Estimates from a network trained on simulations:

tetragonal intermetallic Sc₂GaAu₃ in P4mm, No. 99 was studied in ML-r2SCAN meta-GGA, where its predicted band gap equals 0.00 eV.

Within ML-r2SCAN meta-GGA, the (100) face of orthorhombic manganese copper germanide Mn₇Cu₂Ge₃ in Immm, No. 71 is found to have a work function of 4.34 eV.

amorphous Zn52In25Sn23 oxide was studied in ML-r2SCAN meta-GGA (remark: a learned potential made the glass), where its static dielectric constant equals 14.8.

Within ML-r2SCAN meta-GGA, neutral V_Si in orthorhombic manganese zinc silicide Mn₂ZnSi in Pmn2₁, No. 31 (in the silicon-rich limit) is found to have a formation energy of 1.85 eV.